Rough figures, taken from calculations and perturbed at random

formula & system & functional & remark & migration barrier (along [0 0 1]) [eV] \\
\hline
polar orthorhombic HfO2 & vacancy-assisted diffusion of substitutional magnesium on hafnium sites, 6- charge state & approximate hybrid DFT (HSE06) & The guest and the vacancy have formal charges of one sign, so they may repel, and be kept together only by the definition & 2.14 \\